{"compound": "GaTaO4", "space_group": "P2/c", "system": "(111) surface, from the bulk band edges", "method": "ML-HSE06", "E_vac − E_VBM [eV]": 8.70}
{"compound": "Cu2SiS3", "space_group": "C2", "system": "(13-1) facet, from the bulk band edges", "method": "ML-HSE06", "E_vac − E_VBM [eV]": 5.99}
{"compound": "KSeO2Cl", "space_group": "P21/m", "system": "(001) facet, from the bulk band edges", "method": "ML-r2SCAN", "E_vac − E_VBM [eV]": 6.34}
{"compound": "CaFe2Ta2(PO4)6", "space_group": "R-3", "system": "(12-32) facet, from the bulk band edges", "method": "ML-r2SCAN+U", "E_vac − E_VBM [eV]": 8.65}
{"compound": "NiIn2S4", "space_group": "C2/m", "system": "(20-1) surface, from the bulk band edges", "method": "ML-r2SCAN", "E_vac − E_VBM [eV]": 5.72}
{"compound": "YSnF7", "space_group": "P21/c", "system": "(011) surface, from the bulk band edges", "method": "ML-r2SCAN", "E_vac − E_VBM [eV]": 10.78}
{"compound": "Bi3O4F", "space_group": "R-3m", "system": "(0001) facet, from the bulk band edges", "method": "ML-r2SCAN", "E_vac − E_VBM [eV]": 6.23}
{"compound": "Bi2P4O13", "space_group": "C2/c", "system": "(001) facet, from the bulk band edges", "method": "ML-HSE06", "E_vac − E_VBM [eV]": 7.62}